According to ML-r2SCAN+rVV10, amorphous Si65Al35 oxynitride with 50% N (remark: a learned potential made the glass) has a gravimetric density of 2.91 g/cm3.
According to ML-r2SCAN+rVV10, amorphous Si9Sb5Te86 (remark: a learned potential made the glass) has a gravimetric density of 5.42 g/cm3.
At the ML-r2SCAN+rVV10 level, amorphous Sn22Te52Se26 (remark: a learned potential made the glass) shows a gravimetric density of 5.56 g/cm3.
According to ML-r²SCAN, non-crystalline tantalum-silicon-boron (3 at.% Ta, 83 at.% Si and 14 at.% B) (remark: a learned potential made the glass) has a gravimetric density of 4.16 g/cm3.
According to ML-r2SCAN+rVV10, amorphous La54Ni19Hf18Nb9 oxide (remark: a learned potential made the glass) has a gravimetric density of 6.69 g/cm3.
According to ML-r2SCAN+rVV10, non-crystalline Ge-Al-O (cation ratio Ge:Al = 56:44) (remark: a learned potential made the glass) has a gravimetric density of 3.79 g/cm3.
At the ML-r2SCAN+rVV10 level, non-crystalline Ga/B-doped SiO₂ (11 cation % Ga and 8 cation % B) (remark: a learned potential made the glass) shows a gravimetric density of 2.37 g/cm3.
At the ML-r2SCAN+rVV10 level, non-crystalline Si₃₁.₂Mg₅.₁O₅₆.₁N₇.₆ (remark: a learned potential made the glass) shows a gravimetric density of 2.45 g/cm3.
At the ML-r2SCAN+rVV10 level, non-crystalline P-Hf-O (cation ratio P:Hf = 58:42) (remark: a learned potential made the glass) shows a gravimetric density of 4.79 g/cm3.
According to ML-r2SCAN+rVV10, amorphous Hf95Fe5 oxide (remark: a learned potential made the glass) has a gravimetric density of 9.40 g/cm3.
According to ML-r2SCAN+rVV10, non-crystalline Hf-W-O (cation ratio Hf:W = 69:31) (remark: a learned potential made the glass) has a gravimetric density of 7.90 g/cm3.
At the ML-r2SCAN+rVV10 level, amorphous As35Se65 (remark: a learned potential made the glass) shows a gravimetric density of 4.39 g/cm3.
At the ML-r2SCAN+rVV10 level, amorphous Ta67Zr26Ti7 oxide (remark: a learned potential made the glass) shows a gravimetric density of 6.95 g/cm3.
At the ML-r2SCAN+rVV10 level, non-crystalline Ti-W-Si-O (cation ratio Ti:W:Si = 66:19:15) (remark: a learned potential made the glass) shows a gravimetric density of 4.18 g/cm3.
At the ML-r2SCAN+rVV10 level, amorphous Ge58Ti20Hf14Se8 oxide (remark: a learned potential made the glass) shows a gravimetric density of 4.52 g/cm3.
According to ML-r2SCAN+rVV10, non-crystalline Ti₂₉.₂Si₄.₈O₆₂N₄ (remark: a learned potential made the glass) has a gravimetric density of 3.71 g/cm3.
According to ML-r2SCAN+rVV10, amorphous In69Zn24Ga7 oxide (remark: a learned potential made the glass) has a gravimetric density of 6.55 g/cm3.
At the ML-r²SCAN level, amorphous Zr81Te19 (remark: a learned potential made the glass) shows a gravimetric density of 6.61 g/cm3.
At the ML-r2SCAN+rVV10 level, amorphous Ta65Se18Ti14Nb3 oxide (remark: a learned potential made the glass) shows a gravimetric density of 6.42 g/cm3.
At the ML-r2SCAN+rVV10 level, amorphous Sn60In20Zn10Ga10 oxide (remark: a learned potential made the glass) shows a gravimetric density of 6.49 g/cm3.
According to ML-r2SCAN+rVV10, amorphous Ta54Bi22Ti17Ba7 oxide (remark: a learned potential made the glass) has a gravimetric density of 7.32 g/cm3.
At the ML-r2SCAN+rVV10 level, non-crystalline gallium-nitrogen-tellurium-selenium (41 at.% Ga, 18 at.% N, 26 at.% Te and 15 at.% Se) (remark: a learned potential made the glass) shows a gravimetric density of 5.15 g/cm3.
According to ML-r2SCAN+rVV10, non-crystalline antimony-tellurium-selenium (14 at.% Sb, 75 at.% Te and 11 at.% Se) (remark: a learned potential made the glass) has a gravimetric density of 5.72 g/cm3.
According to ML-r2SCAN+rVV10, non-crystalline Ta/Zr-doped HfO₂ (14 cation % Ta and 3 cation % Zr) (remark: a learned potential made the glass) has a gravimetric density of 9.20 g/cm3.